{"compound": "monoclinic Ba₂CO₄", "space_group": "#14", "system": "migration of the barium vacancy, ion charge: 2, path: the easiest", "method": "ML-r2SCAN on a learned potential's paths", "diffusion barrier [eV]": 1.33}